Estimated by a model fitted to DFT

diamond-cubic Ge (Fd-3m), Al on Ge's site next to interstitial Cr / ML-predicted hybrid DFT (HSE06) / E_bind for (Al_Ge-Cr_i)^+1 from Al_Ge^-1 + Cr_i^+2 (energy released on pairing): 0.88 eV
monoclinic HfO2, Ta_Hf-Be_i pair / ML-predicted hybrid DFT (HSE06) / E_bind for E_F at the CBM (energy released on pairing): 0.2 eV
2H-WS2 (P63/mmc), Sc on W's site next to interstitial O / ML-estimated hybrid DFT (HSE06) / E_bind for (Sc_W-O_i)^-2 from Sc_W^-2 + O_i^0 (energy released on pairing): 0.39 eV
wurtzite GaN (P63mc), Ge on Ga's site next to interstitial Ga / ML-predicted hybrid DFT (HSE06) / E_bind for E_F at the VBM (energy released on pairing): -1.53 eV
cubic Y2O3, Na_i-O_i pair / estimated hybrid DFT (HSE06) / E_bind for (Na_i-O_i)^-1 from Na_i^+1 + O_i^-2 (energy released on pairing): 0.78 eV
AlN, Ni_Al-Sc_Al pair / surrogate hybrid DFT (HSE06) / E_bind for (Ni_Al-Sc_Al)^-1 from Ni_Al^-1 + Sc_Al^0 (energy released on pairing): 0.03 eV
zinc-blende Si0.5Ge0.5, Lu_Ge-Sn_Ge pair, chemically ordered alloy / surrogate hybrid DFT (HSE06) / E_bind for (Lu_Ge-Sn_Ge)^+1 from Lu_Ge^+1 + Sn_Ge^0 (energy released on pairing): 0.18 eV
baddeleyite (ZrO2), Ga_Zr-Lu_Zr pair / estimated hybrid DFT (HSE06) / E_bind for E_F at midgap (energy released on pairing): -0.02 eV
GaP, Al_Ga-Ti_Ga pair / surrogate hybrid DFT (HSE06) / E_bind for (Al_Ga-Ti_Ga)^+1 from Al_Ga^0 + Ti_Ga^+1 (energy released on pairing): 0 eV
zinc-blende GaAs (F-43m), Hf on Ga's site next to Y on Ga's site / ML-estimated hybrid DFT (HSE06) / E_bind for neutral defects (energy released on pairing): 0.02 eV
anatase (TiO2), Be_Ti-Se_O pair / ML-hybrid DFT (HSE06) / E_bind for (Be_Ti-Se_O)^+2 from Be_Ti^-2 + Se_O^+4 (energy released on pairing): 2.68 eV
monoclinic InGaZnO4 (P2/m, #10), Sc_Zn-F_i pair, chemically ordered alloy / surrogate hybrid DFT (HSE06) / E_bind for (Sc_Zn-F_i)^+2 from Sc_Zn^+1 + F_i^+1 (energy released on pairing): -0.03 eV
h-BN, N_B-Cu_i pair / estimated hybrid DFT (HSE06) / E_bind for (N_B-Cu_i)^-1 from N_B^0 + Cu_i^-1 (energy released on pairing): 2.7 eV
Si, Cl_i-Na_i pair / ML-estimated hybrid DFT (HSE06) / E_bind for (Cl_i-Na_i)^0 from Cl_i^0 + Na_i^+1 + e⁻ (energy released on pairing): 0.6 eV
monoclinic ordered Hf0.5Zr0.5O2 (Pc, #7), Ge_Hf-Y_Zr pair, chemically ordered alloy / estimated hybrid DFT (HSE06) / E_bind for (Ge_Hf-Y_Zr)^0 from Ge_Hf^+1 + Y_Zr^-1 (energy released on pairing): 0.41 eV
HfSiO4 (I41/amd), Sc on Hf's site next to interstitial N / estimated hybrid DFT (HSE06) / E_bind for E_F at the VBM (energy released on pairing): 1.38 eV